ML-r2SCAN+rVV10 with HSE06 band edges predicts that the Nb(110)–litharge-structured SnO(001) interface has a Schottky barrier to the conduction band of -0.16 eV.

ML-r2SCAN+rVV10 with HSE06 band edges predicts that the Pt3Sn(111)–rock salt-structured CaO(110) interface has a Schottky barrier to the conduction band of 2.53 eV.

ML-r2SCAN+rVV10 with HSE06 band edges gives the Co(0001)–rock salt-structured KBr(001) interface a Schottky barrier to the conduction band of 2.26 eV.

ML-r2SCAN+rVV10 with HSE06 band edges gives the Ag(001)–Ca-terminated orthorhombic perovskite-structured CaZrO3(010) interface a Schottky barrier to the conduction band of 2.39 eV.